Q: What does ML-r2SCAN+rVV10 give for amorphous Y₃₂.₁Al₅.₅Hf₂O₆₀.₄ (remark: a learned potential made the glass)?
A: The density is 5.16 g/cm³.

Task: estimate the ML-r2SCAN result for rhombohedral GeMgCu₁₀(02-21) surface (space group R3m, No. 160).
Answer: surface energy 1.42 J/m2